film of nickel(111) on yttrium oxyfluoride (0001) by ML-r2SCAN+rVV10 with HSE06 band edges -> electron barrier height 3.14 eV
orthorhombic Y8Zn6PtAu [Cmc2_1] by ML-r²SCAN -> estimated bandgap energy 0.00 eV
trigonal HgZn2F6(10-11) slab [P-31m] by ML-r2SCAN+rVV10 -> valence band maximum below the vacuum level 8.33 eV
Y2ZrO5 [C2/m] by ML-r²SCAN -> r2SCAN-calculated ε_inf 4.02
tetragonal Rh2MgTiO6 [P4mm] by ML-HSE -> estimated bandgap energy 2.04 eV
orthorhombic SrCu6Al [Immm] by ML-r²SCAN -> B_0 92 GPa
In0.4375Al0.5625As0.75Sb0.25–Si1−xGex (x = 0.90625) heterointerface, coherently strained to (110)-oriented MgS0.5Se0.5 by ML-HSE06 + spin-orbit coupling (remark: this method failed a lab check) -> ΔE_v (In0.4375Al0.5625As0.75Sb0.25 relative to Si0.09375Ge0.90625) -0.46 eV
face-centered cubic Au, dilute Ga solute by ML-r²SCAN -> heat of solution ΔH_sol from the pure element -0.22 eV
Cs2ZnS2 [P42/mcm] by ML-r2SCAN+rVV10, quasi-harmonic to first order -> α_V/3 at room temperature (r2SCAN) 25.4 ×10⁻⁶ K⁻¹
orthorhombic Cu4TlAs3 [Imm2] by ML-r²SCAN -> modulus of rigidity 21.8 GPa
P21/c LaVO4(001) on P21/m PbTi3O7(001) by ML-r2SCAN+rVV10 with HSE06 band edges -> ΔE_v (LaVO4 relative to PbTi3O7) -1.61 eV
F-43m aluminum antimonide (110)/R-3 Y6WO12(10-11), coincidence cell 2 by ML-r2SCAN+rVV10 with HSE06 band edges -> ΔE_v (AlSb relative to Y6WO12) 3.37 eV
orthorhombic Mg5Sc3Mn5Ir5Pt2Rh10 [Cmmm] by ML-r²SCAN -> estimated bandgap energy 0.00 eV
monoclinic Cs2PbPuSe4 [P2/m] by ML-HSE -> estimated bandgap energy 0.82 eV
YSc5Zn6 [Immm] by ML-r²SCAN -> plasma frequency 3.64 eV
monoclinic K2Cr3Te6 [C2/m] by ML-r²SCAN -> modulus of rigidity 14.8 GPa
hexagonal AlN [P6_3mc], C atom occupying a N lattice site by ML-HSE (remark: further charges may be stable) -> donor level (0/+) above E_v 0.77 eV
P6_3/mcm Hf5Si3(10-10)/I4_1/a barium molybdate (001) contact by ML-r2SCAN+rVV10 with HSE06 band edges (remark: this method failed a lab check) -> electron barrier height 0.66 eV
cubic KCo2O4(100) slab [Fd-3m] by an ML model of the study of adsorption in HSE06 (starting from r2SCAN's structures) -> H adsorption energy (HSE06) -1.80 eV
amorphous AlLuO3 on top of single-layer tungsten diselenide by ML-r2SCAN with hybrid band edges (remark: a learned potential made the glass; this method failed a lab check) -> conduction band offset (AlLuO3 relative to WSe2) 2.04 eV
Ta6Nb7Ag10Rh [C2/m] by ML-r²SCAN -> plasma frequency 3.66 eV
amorphous Hf22.3Si15.5O35.5N26.7 by ML-r2SCAN+rVV10 (remark: a learned potential made the glass) -> density ρ 7.21 g/cm^3
orthorhombic Sr3P4 [Fdd2], C atom occupying a P lattice site by ML-HSE (remark: further charges may be stable) -> acceptor level (-/0) above E_v 1.24 eV
Pm-3m VRh3(111)/P-62m Pt2Ge(10-10) junction by ML-r2SCAN+rVV10 (remark: this method failed a lab check) -> work of separation 4.07 J/m^2